compound & symmetry & method & imaginary part of the interband dielectric function at 2 eV \\
\hline
Fe6NiN & Cmmm, orthorhombic & ML-r2SCAN & 20.1 \\
Pd9AlSb2 & P4/mmm & ML-r2SCAN & 34.9 \\